- Cs$_4$ZrO$_4$ [P2$_1$/c]: ML-HSE06 estimated band gap 4.33 eV
- K$_3$LiTlIn$_6$AgSe$_{12}$ [I-4]: ML-HSE06 estimated band gap 2.19 eV